Estimates, from a fitted model

For each compound: ML-estimated atomic volume Ω [Å³ per atom]; ML-estimated elastic modulus E [GPa]; ML-estimated highest zone-centre phonon frequency [cm-1]; ML-estimated formation enthalpy [eV/atom]
K₄Pt₂ZrC₄O₁₆: 14.10, 62, 1400, -1.82
Hf₃Cd₃CuF₂₀: 14.46, 65, 670, -3.24
HoSiPd₃: 16.36, 146, 340, -0.94
HfP₂H₂O₆: 12.83, 53, 2200, -2.38
CsRePIO₄: 21.7, 34.1, 1200, -1.99
H₄WNF₆ (C2/c): 10.81, 23.5, 2400, -1.71
LiFe3H6Se2O14: 10.05, 79, 2200, -1.27
K₂₁Ga₆Sn₂: 46.5, 10.4, 150, -0.15
ScReB₃: 9.97, 426, 860, -0.69
PtZnC₂N₃F₅: 14.24, 32.0, 1800, -0.98
Rb2NbH7: 14.96, 25.5, 2000, -0.25
NiH₆N₄O₄: 8.81, 36.2, 4000, -0.51
LaTlSe₂: 31.3, 51, 150, -1.58
ZrBH₅Si₆Cl₄O₂: 19.01, 25.6, 2400, -0.94
H₅C₆SBr₃: 15.38, 11.4, 3100, 0.00
As2O1.5S3.5: 22.3, 21.6, 750, -0.46
CuF3Li: 10.24, 82, 620, -2.37
Nb5Ni0.85Co0.15: 16.84, 160, 270, -0.07
Sm₂Fe₁₅Ir₂: 14.30, 164, 320, -0.08
Ni2Rb3O4: 18.59, 40.4, 710, -1.36
InRh₃: 15.15, 186, 220, -0.22
EuPt2Si3: 17.71, 162, 420, -0.89
Zr₃Al₂NiN: 15.62, 254, 580, -1.03
V₄SbS₄N₂Cl₂F₄: 18.04, 43.0, 930, -1.46
RbK₂BS₃: 28.3, 19.2, 970, -1.23
K(NiO)₂: 14.24, 76, 600, -1.21
CuFe₂V₂O₈: 11.78, 123, 860, -1.95
TbGaPd: 19.58, 83, 200, -0.92
Rb₃H₅CSe₃: 22.2, 17.0, 2900, -0.62
K₂PH₅O₆: 11.52, 33.6, 3000, -1.73
K₀.₅Na₀.₅AgO: 19.56, 37.9, 540, -0.89
ScErS₃: 21.0, 95, 360, -2.26